In place of calculations or measurements, all entries below give a machine-learned model's estimate of what the named method would yield. Some random noise has been added.

Result for the CuAu(101)/Zr-ended aluminium diboride-type ZrB2(0001) interface after the addition of 2.6 atoms of F per square nanometre (remark: this method has passed no lab check, and failed one on pairs that react), ML-predicted r2SCAN+rVV10 level, interfacial work of separation: 2.6 J/m².
ML-predicted r2SCAN puts the work of separation (relaxed separated slabs minus the joined interface, per unit area, with the impurity on its preferred side) for a film of RuAl(110) on HfO2(210) (polar orthorhombic hafnia structure) with N at an areal density of 3.5 nm^-2 at the interface (remark: not checked against measurements) at about 1.2 J/m².
The ML-predicted r2SCAN+rVV10 result for the relaxed film-substrate work of separation of Ag(111) in contact with TiSi-ended Mn5Si3-type Ti5Si3(10-11) across an interface containing O at an areal density of 6.6 nm^-2 (remark: this method has passed no lab check, and failed one on pairs that react) is 1.43 J/m2.
The short answer is that the ML-predicted r2SCAN+rVV10 relaxed adhesion energy (work per area to split the interface, minimized over which surface keeps the impurity) for Au(001)/VN(110) (rock salt structure) with N at 1/3 monolayer coverage between film and substrate (remark: this method has passed no lab check, and failed one on pairs that react) is 1.6 J/m².
For the work of adhesion (energy per area to part the interface into relaxed surfaces, leaving the impurity where the energy is lower) for TiN(001) deposited over N at a coverage of 0.11 ML on BaO-ended BaTiO3(001) (cubic perovskite structure) (remark: not checked against measurements), the ML-predicted r2SCAN value is 0.4 J/m2.
The short answer is that the ML-predicted r2SCAN+rVV10 work of separation after relaxation for corundum-type Al2O3(11-20) coated with Nb(110), with 2.8 atoms of Cl per square nanometre at the boundary (remark: this method failed a lab check: a work of adhesion's change between two substrates) is about 0.8 J/m2.
Note that the ML-predicted r2SCAN+rVV10 relaxed work of separation for Ga(010)/fluorite-type ThO2(110) with 2.7e14 atoms/cm² of F between film and substrate (remark: this method failed a lab check: a work of adhesion's change between two substrates) is about 1.4 J/m2.
When anti-anatase-type Mo2N(001) coated with Cu(111), with O impurities at 2.8e14 cm⁻² at the boundary (remark: this method has passed no lab check, and failed one on pairs that react) is treated with ML-predicted r2SCAN+rVV10, the relaxed work of separation (cost per unit area of detaching the film, with the impurity on the more favourable face) is 2.3 J/m².
The table lists the ML-predicted r2SCAN interfacial work of separation (both surfaces relaxed, impurity retained by the one that binds it more strongly) for TiN(001) in contact with BaO-ended cubic perovskite-type BaTiO3(001) across an interface containing C impurities at 1.3e15 cm⁻² (remark: not checked against measurements) as 0.1 J/m2.
[ML-predicted r2SCAN] The work of separation after relaxation for TaN-ended ε-Fe2N-type Ta2N(10-11) covered first with 7.8 F atoms per square nanometre and then with Mo(110) (remark: not checked against measurements) is 0.82 J/m2.
Entry for an overlayer of Cd(0001) on B-ended NbB2(0001) (aluminium diboride structure) with 12.0 Cl atoms per square nanometre at the buried interface (remark: not checked against measurements): ML-predicted r2SCAN relaxed work of separation (impurity left on the energetically preferred surface) = 0.08 J/m².
Within ML-predicted r2SCAN, the relaxed work of separation (impurity left on the energetically preferred surface) for the Al(001)/C40-type TaSi2(11-21) boundary decorated with B at an areal density of 6.1 nm^-2 (remark: not checked against measurements) comes to about 2.08 J/m².
